Properties predicted by machine learning (not simulated directly):

At the ML-r²SCAN level, Sr5V2N6 (C2/c) shows a strongest IR peak position of 731 1/cm.
At the ML-r²SCAN level, LaAgOSe (Cmme) shows a strongest IR peak position of 299 1/cm.
According to ML-r²SCAN, Prussian blue analogue CdPd(CN)6 has a strongest IR peak position of 1233 1/cm.
According to ML-r²SCAN and HSE06, Nd3TcO7 (C222_1) has a strongest IR peak position of 329 1/cm.
According to ML-r²SCAN, K4CaHgGeO6 (P21/c) has a strongest IR peak position of 622 1/cm.
At the ML-r²SCAN level, Si3Ir2S3 (R-3) shows a strongest IR peak position of 376 1/cm.
According to ML-r²SCAN+rVV10 and r²SCAN, Mg2InGa3Te4S4 (R-3) has a strongest IR peak position of 298 1/cm.
At the ML-r²SCAN level, SrCaAlInO5 (C2/c) shows a strongest IR peak position of 621 1/cm.
At the ML-r²SCAN level, K3NdAs2O8 (P-3m1) shows a strongest IR peak position of 817 1/cm.
At the ML-r²SCAN level, Li3Al3W4S2O24 (R3) shows a strongest IR peak position of 890 1/cm.
According to ML-r²SCAN+U and HSE06, TlV(P2O7)2 (P1) has a strongest IR peak position of 943 1/cm.
At the ML-r²SCAN level, Tb2TiO5 (Pnma) shows a strongest IR peak position of 362 1/cm.